Surrogate-model predictions

* cubic ZnFe$_{2}$O$_{4}$(100)/rhombohedral KYS$_{2}$(10-14): ML-r²SCAN+rVV10 work of separation 1.28 J/m²